Machine-learning estimates, not calculations

surrogate r2SCAN+rVV10 predicts that I4/m Ti5Se4(110) on P63mc CdSe(10-10) (remark: this method failed a lab check: work of separation) has a work of separation per unit area of 0.57 J/m2.
surrogate r2SCAN+rVV10 predicts that C2/m CoGe(110) on P-3m1 Mg3Sb2(10-11) (remark: this method failed a lab check: work of separation) has a work of separation per unit area of 1.61 J/m2.
surrogate r2SCAN+rVV10 gives the TiSi₂ (010) [Fddd]/tetragonal FePd (101) interface a work of separation per unit area of 3.28 J/m2.
surrogate r2SCAN+rVV10 gives P63/mmc Hf(10-11) on P63/mmc V2GaC(0001) a work of separation per unit area of 4.41 J/m2.
surrogate r2SCAN+rVV10 gives the cubic Nb₃Sn (111)/cubic Rh₂P (111) interface a work of separation per unit area of 3.72 J/m2.
surrogate r2SCAN+rVV10 gives Fd-3m YNi2(100) on Fm-3m BaTe(100) (remark: this method failed a lab check: work of separation) a work of separation per unit area of 1.33 J/m2.
surrogate r2SCAN+rVV10 predicts that the rhombohedral Mo₃Te₄ (101̄1)/cubic Ag (111) interface has a work of separation per unit area of 1.12 J/m2.
surrogate r2SCAN+rVV10 predicts that the Ag (001)/LaGaO₃ (100) interface (remark: this method failed a lab check: a work of adhesion's change between two substrates) has an interface separation energy of 0.92 J/m2.
surrogate r2SCAN+rVV10 gives the cubic YPt₃ (111)/cubic MgPd (111) interface a work of separation per unit area of 2.84 J/m2.
surrogate r2SCAN+rVV10 gives the tetragonal Mo₃B₂ (100)/hexagonal Ti (101̄1) interface a work of separation per unit area of 5.6 J/m2.
surrogate r2SCAN+rVV10 gives the cubic AlAs (100)/cubic InP (110) interface a work of separation per unit area of 1.16 J/m2.
surrogate r2SCAN+rVV10 gives the hexagonal NbB₂ (101̄1)/hexagonal Tl (0001) interface a work of separation per unit area of 1.31 J/m2.